Estimates, from a fitted model

Columns: ML-estimated fundamental band gap [electron volts]; ML-estimated bulk modulus [GPa]; ML-estimated thermal conductivity [W/(cm K)]; ML-estimated mean atomic volume [Å³]
ZnNb₀.₂W₀.₈O₄ 3.56, 149, 0.023, 11.41
B2BrIO2 4.73, 12.7, 0.032, 23.1
RbBa4In5Te12 1.46, 21.1, 0.0044, 37.0
Hg₃PS₄Cl (P6₃mc) 2.66, 33.1, 0.0049, 23.9
Al₀.₈Ga₀.₂N 5.32, 204, 0.27, 10.63
Lu2MnZnO6 2.17, 188, 0.022, 10.93
MnLa₁.₈Y₀.₂Te₄ 0.74, 46.2, 0.009, 31.1
Sr₃P₂S₈ 3.49, 38.4, 0.013, 24.3
Cu₂SeS₄ 1.55, 31.2, 0.017, 20.4
SrNb2Cs2Se11 1.46, 17.9, 0.0054, 30.8
Sb₂Se₁.₂₅S₁.₇₅ 1.41, 28.0, 0.011, 25.5
Co₀.₈Ni₀.₂P₃ 0.29, 154, 0.15, 14.29
Ba₃CaS₄ (Fm3̄m) 3.69, 49.2, 0.028, 30.1
Ni₀.₇Sb₀.₃O₂ 1.01, 151, 0.16, 10.14
Bi₀.₅Y₀.₅O₀.₇H₁.₆ 1.47, 42.3, 0.023, 13.33
GdAl(SbO₄)₂ 3.86, 173, 0.058, 11.90